{"formula": "SmCrO4", "sg": "P21/c, monoclinic", "xc": "ML-r2SCAN+U", "shear modulus [GPa]": 48.6}
{"formula": "a-(ZnO)0.343(GeO2)0.297(Ga2O3)0.143(WO3)0.217", "xc": "ML-r2SCAN+rVV10", "remark": "a learned potential made the glass", "mass density ρ_m [g/cm³]": 5.28}
{"formula": "CaMg4Au", "sg": "F-43m, cubic", "xc": "ML-r2SCAN", "enthalpy of formation [eV/atom]": -0.31}
{"formula": "BaFe4Sb2O12", "sg": "I4/m, tetragonal", "xc": "ML-r2SCAN", "high-frequency dielectric constant": 4.86}
{"formula": "Nb5Cr4Al", "sg": "P4/mmm", "xc": "ML-r2SCAN", "plasma frequency [eV]": 3.91}
{"formula": "La4Mg3In14Sn3N24", "sg": "Cm, monoclinic", "xc": "ML-r2SCAN", "directionally averaged lattice thermal conductivity κ_l at room temperature for a monoisotopic composition (Peierls–Boltzmann equation, r2SCAN) [W m-1 K-1]": 9.7}
{"formula": "Ag3Cd2Cl7", "sg": "Cmc21, orthorhombic", "case": "(010) surface plane", "xc": "ML-r2SCAN", "surface energy [J/m2]": 0.19}
{"formula": "bilayer Nb2PdPt6", "xc": "ML-r2SCAN+rVV10", "remark": "this method failed a lab check", "separation work [J/m2]": 0.448}
{"formula": "hexagonal cadmium sulfide (11-20) on tetragonal germanium dioxide (100)", "xc": "ML-r2SCAN+rVV10", "remark": "this method failed a lab check", "interface separation energy [J/m2]": 0.39}
{"formula": "Ir2Pt7Ga", "sg": "P-4m2, tetragonal", "xc": "ML-HSE06", "predicted band-gap energy [eV]": 0.00}
{"formula": "ordered ZnTe0.5Se0.5", "sg": "R3m, rhombohedral", "case": "lithium at the zinc position", "xc": "ML-DD-RSH-CAM", "remark": "further charges may be stable", "acceptor ionization energy (0/-1) [eV]": 0.04}
{"formula": "C12H16Br2O2", "sg": "P-1, triclinic", "case": "carbon antisite on the bromine site, growth conditions giving the lowest defect formation energy", "xc": "ML-r2SCAN with HSE06 band edges", "remark": "further charges may be stable", "energy of defect formation with the Fermi level at the gap centre [eV]": 2.36}
{"formula": "Cs10Br3Cl5F2", "sg": "Fm-3m", "xc": "ML-r2SCANh", "predicted band-gap energy [eV]": 5.74}
{"formula": "Im-3m V(110) on I-42d CuGaTe2(103)", "xc": "ML-r2SCAN+rVV10", "remark": "this method failed a lab check", "interface separation energy [J/m2]": 2.64}
{"formula": "Sc3Te2Se2", "sg": "C2/m, monoclinic", "case": "(10-1) surface plane", "xc": "ML-r2SCAN+rVV10", "workfunction [eV]": 3.98}
{"formula": "Ti3V2Sb(PO4)6", "sg": "R3, rhombohedral", "case": "(10-17) surface plane, from the bulk band edges", "xc": "ML-r2SCAN+U", "ionization potential [eV]": 5.28}
{"formula": "Ca6Mn3As9Ir8Pt4", "sg": "Cm, monoclinic", "xc": "ML-r2SCAN", "predicted band-gap energy [eV]": 0.00}
{"formula": "a-GaLaO3/germanium insulator-semiconductor interface", "xc": "ML-r2SCAN with hybrid band edges", "remark": "a learned potential made the glass; this method failed a lab check", "electron tunneling barrier [eV]": 2.11}
{"formula": "NaReN2", "sg": "P-6m2, hexagonal", "xc": "ML-HSE06", "remark": "without LO-TO splitting", "highest optical phonon frequency at Γ [cm⁻¹]": 867}
{"formula": "melt-quenched amorphous Si₀.₅₈Al₀.₃₂Y₀.₁O₁.₂₅₈N₀.₃₅₅", "xc": "ML-r2SCAN with HSE06's shift", "remark": "a learned potential made the glass; this method failed a lab check", "predicted optical band gap E_g from the Tauc plot [eV]": 5.41}
{"formula": "monolayer SnS on NbN(100)", "xc": "ML-r2SCAN+rVV10", "work per unit area to rigidly separate the interface [J/m2]": 1.60}
{"formula": "AlZnPIr", "sg": "Pmc21, orthorhombic", "xc": "ML-r2SCAN", "enthalpy of formation [eV/atom]": -0.43}
{"formula": "Ba16Sc7VMo8O48", "sg": "I4/mmm, tetragonal", "xc": "ML-r2SCAN+U", "valence-band hole effective mass [m_0]": 4.6}
{"formula": "a-Si0.69La0.31O0.74N0.74", "xc": "ML-r2SCAN with HSE06's shift", "remark": "a learned potential made the glass; this method failed a lab check", "predicted optical band gap E_g from the Tauc plot [eV]": 4.42}
{"formula": "Y15Zn3Cu4Pd8", "sg": "Cmme, orthorhombic", "xc": "ML-r2SCAN", "predicted band-gap energy [eV]": 0.00}
{"formula": "InBi", "sg": "Fm-3m", "case": "(331) surface", "xc": "ML-PBEsol", "surface energy [J/m2]": 0.43}
{"formula": "a-SiO2/crystalline TaVC2 interface", "xc": "ML-r2SCAN", "remark": "a learned potential made the glass; this method failed a lab check", "effective work function [eV]": 4.17}
{"formula": "gallium nitride (10-10)/HfNi2Si2 interface", "xc": "ML-r2SCAN", "interface energy [J/m2]": 1.24}
{"formula": "zinc selenide/ZnMgS (Zn fraction 0.5625) heterostructure, (001) orientation, at the in-plane lattice constant of ZnS0.75Te0.25", "xc": "ML-HSE06 with spin–orbit coupling", "remark": "this method failed a lab check", "valence band discontinuity ΔE_v (positive if higher in ZnSe) [eV]": 1.11}
{"formula": "LaMg2Sn", "sg": "P4/mmm, tetragonal", "case": "(111) surface plane", "xc": "ML-r2SCAN", "workfunction [eV]": 3.47}
{"formula": "amorphous Sm0.8Mg0.2O1.4 on monolayer WS2", "xc": "ML-r2SCAN with hybrid band edges", "remark": "a learned potential made the glass; this method failed a lab check; 4f levels left out", "electron tunneling barrier [eV]": 2.98}
{"formula": "CaTiO3", "sg": "R3c, rhombohedral", "case": "titanium antisite on the calcium site, growth conditions giving the lowest defect formation energy", "xc": "ML-r2SCAN with HSE06 band edges", "remark": "further charges may be stable", "energy of defect formation with the Fermi level at the gap centre [eV]": -2.47}